Values estimated by a neural network (not first-principles results).

Formula & Functional & Remark & Conduction offset (film less substrate) [eV] \\
\hline
trigonal Tm2O2S(0001)/cubic BeSe(100) interface & ML-r2SCAN+rVV10 with HSE06 band edges & 4f levels left out & -0.58 \\
Pnma Ba3GeO(010) on I4/mmm Ba2ZrO4(001) & ML-r2SCAN+rVV10 with HSE06 band edges & - & -0.49 \\
tetragonal HfO2(100)/tetragonal SrO2(001) interface & ML-r2SCAN+rVV10 with HSE06 band edges & - & 0.94 \\
cubic La2Zr2O7(110)/cubic ScN(100) interface & ML-r2SCAN+rVV10 with HSE06 band edges & - & 1.93 \\
TiO2(101) (I41/amd)/Ba3GeO5(110) (I4/mcm) interface & ML-r2SCAN+rVV10 with HSE06 band edges & - & -2.33 \\
R-3 CaSnO3(01-12) on Fm-3m CrN(100) & ML-r2SCAN+rVV10 with HSE06 band edges & - & 0.23 \\
I4/mcm Ba3TiS5(001) on Pnnm FeSe2(101) & ML-r2SCAN+rVV10 with HSE06 band edges & - & 0.11 \\
R-3m Bi2Se3(0001) on I-42d CuInTe2(001) & ML-r2SCAN+rVV10 with HSE06 band edges & - & -0.99 \\